Output of a DFT surrogate for real and hypothetical materials (not calculations).

ML-r²SCAN+rVV10 gives La4PSe3 in I4/mmm a root mean square (RMS) electron velocity on the Fermi surface of 6.9 ×10⁵ m/s.

ML-r²SCAN gives MgZr$_{4}$Ga in P4/mmm a T$_{lum}$ (film thickness 10 nm) of 21 %.

ML-r²SCAN+rVV10 gives amorphous La63Zr18Mg10Au9 oxide (remark: a learned potential made the glass) a mean number of nearest neighbours around a cation of 6.2.

ML-r²SCAN predicts that Pb$_{3}$(B$_{3}$O$_{7}$)(IO$_{3}$) in Pca2$_{1}$ has a density of states effective mass of holes of 6 m0.